Hf3VFe2Co5Cu [P6/m], neutral Cu vacancy, Cu-rich by ML-r²SCAN => energy of formation 1.57 eV
(NH4)2SO4 [Pna21] by ML-r²SCAN+rVV10 => bulk elastic modulus 28.2 GPa
amorphous In–Ge–Sb (24 at.% In, 46 at.% Ge and 30 at.% Sb) by ML-r²SCAN (remark: a learned potential made the glass) => total dielectric constant (electronic + ionic) 29.6
(010)-oriented monazite-type YPO4 surface, from the bulk band edges by ML-r²SCAN => IP 7.81 eV
(11-20)-oriented CdGa4As4S surface [R3m], from the bulk band edges by ML-HSE06 => IP 5.34 eV
amorphous Ge–Si–Te–Se (14 at.% Ge, 5 at.% Si, 57 at.% Te and 24 at.% Se) by ML-HSE06 (remark: a learned potential made the glass) => estimated bandgap without tail states 1.53 eV
TaFe [Pm-3m] by ML-PBEsol + spin-orbit coupling => ρ(300 K) 20.4 μΩ cm
Li2MgHgP2 [C2], temperature: 300 by ML-r²SCAN => isotopically pure average lattice thermal conductivity at room temperature (r2SCAN, BTE) 1.55 W/(m·K)
nickel(100)/1L phosphorene by ML-r²SCAN+rVV10 => unrelaxed W_sep 4.22 J m-2
interface between cerium(111) and aluminum fluoride (01−12) by ML-r²SCAN+rVV10 with HSE06 band edges => φ_Bn 2.29 eV
AlSi3 [P6mm] by ML-r²SCAN => E_form 0.11 eV/atom
beryllium silicon nitride (010)/copper indium diselenide (110) by ML-r²SCAN+rVV10 with HSE06 band edges => valence-band offset (BeSiN2 minus CuInSe2) -2.03 eV